# Approximate values from a learned model (not first-principles results)

At the ML-r²SCAN+rVV10 level, the interface between Bi (0001) and ζ-Fe2N-type Mo2C (110) (remark: this method failed a lab check) shows a work of separation of 1.99 J/m².